ML-r2SCAN+rVV10 predicts that a film of TiN(001) on WO3(010) (monoclinic tungsten trioxide structure) (remark: this method failed a lab check) has a work of separation of 1.32 J/m².

ML-r2SCAN+rVV10 predicts that a film of Rh(111) on Al-terminated LiAlO2(101) (γ-LiAlO2 structure) (remark: this method failed a lab check) has a work of separation of 1.68 J/m².